# Properties predicted by machine learning for real and hypothetical materials (not calculations)

At the ML-HSE06 + spin-orbit coupling level, the InAlAs (In content 6.25%)/InGaSb (In content 12.5%) heterojunction on In0.875Al0.125As(001) (remark: this method failed a lab check) shows an electron barrier from In0.0625Al0.9375As into In0.125Ga0.875Sb of 0.12 eV.